Estimates from a network trained on simulations for materials that may not exist (not calculations)

Within ML-r2SCAN, Ge2 P4 Si1 [P$\bar{4}$2m] is found to have a formation energy per atom of -0.1 eV/atom.
Within ML-PBEsol, Hf7 N11 Ti1 Y1 [Cm] is found to have a formation energy per atom of -1.7 eV/atom.
O3 Pb2 S1 Sr1 [P$\bar{4}$n2] was studied in ML-r2SCAN+rVV10, where its formation energy per atom equals -1.6 eV/atom.
Nb4 Se8 Y1 [P6$_3$/mmc] was studied in ML-r2SCAN, where its formation energy per atom equals -1.3 eV/atom.
Mn1 V3 [Cmcm] was studied in ML-r2SCAN, where its formation energy per atom equals -0.1 eV/atom.
Bi4 O19 Ta1 Ti9 [R3m] was studied in ML-r2SCAN, where its formation energy per atom equals -2.7 eV/atom.
S4 Sn1 Tl2 Zn1 [I$\bar{4}$2m] was studied in ML-r2SCAN+rVV10, where its formation energy per atom equals -0.6 eV/atom.
Within ML-r2SCAN, Nb6 Pb1 Sn2 V9 [P6$_3$/mmc] is found to have a formation energy per atom of -0.1 eV/atom.